Crystal; Symmetry; System; Theory; Remark; Result
C16H14Cl2CsN4Se2; P21/c; -; ML-HSE; -; estimated bandgap 1.84 eV
Fm-3m TaC(100) on P42/mnm ZnSb2O6(101); -; -; ML-r2SCAN+rVV10 with HSE06 band edges; this method failed a lab check; Ec − EF at the interface -0.29 eV
CrCaP4O14; P1, No. 1; -; ML-r2SCAN+U; -; effective hole mass 9.5 m₀
Pt3MgBa4; Pmm2, No. 25; -; ML-r²SCAN; -; bulk elastic modulus 32.7 GPa
monolayer SnSe in contact with Zn (0001); -; -; ML-r2SCAN+rVV10 with HSE06 band edges; this method failed a lab check; Ec − EF at the interface 0.70 eV
Hf(TeO3)2; P21/c; -; ML-r2SCAN+rVV10; -; estimated bandgap 4.13 eV
GaBF6; R-3; Ga vacancy, in the growth that favours it most; ML-r2SCAN with HSE06 band edges; further charges may be stable; defect formation energy at mid-gap 3.43 eV
InLi3S2; R-3m, No. 166; (10-11) face; ML-r²SCAN; -; surface energy σ 0.29 J/m^2